Surrogate-model predictions

| compound | space group | system | functional | binding energy with pair and constituents neutral [eV] |
|---|---|---|---|---|
| cubic Y2O3 | Ia-3 | La at an Y site next to an O_i interstitial | ML-predicted HSE06 | 0.16 |